At the ML-r2SCAN with HSE06's shift level, Pb0.39Te0.28S0.19Si0.14 glass (remark: a learned potential made the glass; this method failed a lab check) shows an estimated E_Tauc of 1.04 eV.
According to ML-r2SCAN with HSE06's shift, amorphous Zr35Hf32Ta27Si6 oxide (remark: a learned potential made the glass; this method failed a lab check) has an estimated E_Tauc of 4.94 eV.
At the ML-r2SCAN with HSE06's shift level, Si0.69Zr0.31Ox glass (remark: a learned potential made the glass; this method failed a lab check) shows an estimated E_Tauc of 5.86 eV.
According to ML-r2SCAN with HSE06's shift, Ba0.89Ta0.11Ox glass (remark: a learned potential made the glass; this method failed a lab check) has an estimated E_Tauc of 3.89 eV.
According to ML-r2SCAN with HSE06's shift, amorphous Ta81Ti19 oxide (remark: a learned potential made the glass; this method failed a lab check) has an estimated E_Tauc of 4.44 eV.
According to ML-r2SCAN with HSE06's shift, Si0.75B0.13Hf0.12O1.94 glass (remark: a learned potential made the glass; this method failed a lab check) has an estimated E_Tauc of 6.67 eV.
According to ML-r2SCAN with HSE06's shift, amorphous Sb41Ge11Te48 (remark: a learned potential made the glass; this method failed a lab check) has an estimated E_Tauc of 0.48 eV.
At the ML-r2SCAN with HSE06's shift level, amorphous Hf89Al11 oxynitride with 46% N (remark: a learned potential made the glass; this method failed a lab check) shows an estimated E_Tauc of 3.36 eV.
At the ML-r2SCAN with HSE06's shift level, Se0.59Ge0.24In0.17 glass (remark: a learned potential made the glass; this method failed a lab check) shows an estimated E_Tauc of 1.28 eV.
According to ML-r2SCAN with HSE06's shift, P0.7La0.12Te0.1Sr0.08O2.21 glass (remark: a learned potential made the glass; this method failed a lab check) has an estimated E_Tauc of 5.38 eV.
At the ML-r2SCAN with HSE06's shift level, Zr0.72Si0.16Al0.12O1.94 glass (remark: a learned potential made the glass; this method failed a lab check) shows an estimated E_Tauc of 5.28 eV.
At the ML-r2SCAN with HSE06's shift level, silicon lanthanum oxynitride glass (Si0.85La0.15O1.023N0.601) (remark: a learned potential made the glass; this method failed a lab check) shows an estimated E_Tauc of 5.11 eV.
According to ML-r2SCAN with HSE06's shift, amorphous Ti52W27Ta21 oxide (remark: a learned potential made the glass; this method failed a lab check) has an estimated E_Tauc of 4.04 eV.
At the ML-r2SCAN with HSE06's shift level, Zr0.32Al0.32Ti0.24Hf0.12O1.84 glass (remark: a learned potential made the glass; this method failed a lab check) shows an estimated E_Tauc of 4.39 eV.
At the ML-r2SCAN with HSE06's shift level, B0.4Si0.28Al0.27P0.05O1.69 glass (remark: a learned potential made the glass; this method failed a lab check) shows an estimated E_Tauc of 7.24 eV.
At the ML-r2SCAN with HSE06's shift level, amorphous Sb31Ge13As7Se49 (remark: a learned potential made the glass; this method failed a lab check) shows an estimated E_Tauc of 0.99 eV.
According to ML-r2SCAN with HSE06's shift, amorphous B41Mg23La20Hf16 oxide (remark: a learned potential made the glass; this method failed a lab check) has an estimated E_Tauc of 6.17 eV.
According to ML-r2SCAN with HSE06's shift, Ta0.73P0.16Zr0.11O2.44 glass (remark: a learned potential made the glass; this method failed a lab check) has an estimated E_Tauc of 4.76 eV.
At the ML-r2SCAN with HSE06's shift level, Se0.48Ge0.35In0.17 glass (remark: a learned potential made the glass; this method failed a lab check) shows an estimated E_Tauc of 0.60 eV.
At the ML-r2SCAN with HSE06's shift level, amorphous Y70Ti15B10Sc5 oxide (remark: a learned potential made the glass; this method failed a lab check) shows an estimated E_Tauc of 4.60 eV.
According to ML-r2SCAN with HSE06's shift, Se0.41Sb0.31Te0.28 glass (remark: a learned potential made the glass; this method failed a lab check) has an estimated E_Tauc of 0.89 eV.
According to ML-r2SCAN with HSE06's shift, amorphous Hf97Ti3 oxide (remark: a learned potential made the glass; this method failed a lab check) has an estimated E_Tauc of 4.88 eV.
At the ML-r2SCAN with HSE06's shift level, amorphous Ti68Mg14Zn11K7 oxide (remark: a learned potential made the glass; this method failed a lab check) shows an estimated E_Tauc of 4.16 eV.
According to ML-r2SCAN with HSE06's shift, amorphous Ta57Ba24Si19 oxide (remark: a learned potential made the glass; this method failed a lab check) has an estimated E_Tauc of 4.96 eV.
According to ML-r2SCAN with HSE06's shift, amorphous Al69Zr26Ni5 oxide (remark: a learned potential made the glass; this method failed a lab check) has an estimated E_Tauc of 5.23 eV.
At the ML-r2SCAN with HSE06's shift level, Te0.65Mg0.24Sn0.11 glass (remark: a learned potential made the glass; this method failed a lab check) shows an estimated E_Tauc of 0.96 eV.
At the ML-r2SCAN with HSE06's shift level, Se0.39Ga0.35Te0.21Ge0.05 glass (remark: a learned potential made the glass; this method failed a lab check) shows an estimated E_Tauc of 1.20 eV.
At the ML-r2SCAN with HSE06's shift level, Si0.64Al0.18P0.1Mg0.08O1.88 glass (remark: a learned potential made the glass; this method failed a lab check) shows an estimated E_Tauc of 6.98 eV.
According to ML-r2SCAN with HSE06's shift, Se0.52Si0.18Te0.18Sb0.12 glass (remark: a learned potential made the glass; this method failed a lab check) has an estimated E_Tauc of 1.42 eV.
According to ML-r2SCAN with HSE06's shift, Te0.68As0.25In0.07 glass (remark: a learned potential made the glass; this method failed a lab check) has an estimated E_Tauc of 0.69 eV.
At the ML-r2SCAN with HSE06's shift level, Ti0.52Ba0.24Hf0.14Si0.1O1.76 glass (remark: a learned potential made the glass; this method failed a lab check) shows an estimated E_Tauc of 4.41 eV.
According to ML-r2SCAN with HSE06's shift, amorphous Mg56Hf26P18 oxide (remark: a learned potential made the glass; this method failed a lab check) has an estimated E_Tauc of 5.88 eV.